Output of a DFT surrogate:

With ML-r2SCAN and r2SCAN+rVV10, we obtain for SrInAlSe4 [P4/nbm, tetragonal] an ε_s of 9.7. With ML-r2SCAN and r2SCAN+rVV10, we obtain for SrSnAsP [Cc] an ε_s of 16.5. Calculations on Nd3AgGeSe7 [P6_3, hexagonal] with ML-r2SCAN and r2SCAN+rVV10 yield an ε_s of 16.0. Calculations on ZnSiP2 [I-42d, tetragonal] with ML-r2SCANh yield an ε_s of 10.6. Calculations on KRe2O4Br7 [P2/c, monoclinic] with ML-r2SCAN and r2SCAN+rVV10 yield an ε_s of 6.7. With ML-r2SCAN and r2SCAN+rVV10, we obtain for Cs4K3Rb2Ga3Sb6 [P6_3mc, hexagonal] an ε_s of 11.0. With ML-r²SCAN, we obtain for Y2O2(O2) [C2/m, monoclinic] an ε_s of 11.5. Calculations on AlAgP2S6 [P-31c, trigonal] with ML-r2SCAN and r2SCAN+rVV10 yield an ε_s of 9.8. With ML-r2SCAN+U, with HSE06's ε∞, we obtain for Rb2V4SiO9 [C2/c, monoclinic] an ε_s of 9.0. With ML-r2SCAN+U and HSE06, we obtain for Fe3Mn9O16 [P-4m2, tetragonal] an ε_s of 12.6. With ML-r2SCAN and HSE06, we obtain for CuSeO4·H2O [P-1, triclinic] an ε_s of 6.36. With ML-r2SCAN+rVV10 and PBEsol, we obtain for RbY2InSe4 [P-6m2] an ε_s of 19.6. Calculations on Al5Ga3Ag6Se13S2 [C2, monoclinic] with ML-r2SCAN and r2SCAN+rVV10 yield an ε_s of 8.8. Calculations on LaYSc5In3Se12 [P21/m] with ML-r²SCAN yield an ε_s of 32.7. Calculations on Ba3Te2O7 [C2/c, monoclinic] with ML-r²SCAN yield an ε_s of 22.0. With ML-r2SCAN+U and HSE06, we obtain for CaMg3MnF10 [R-3m] an ε_s of 7.1.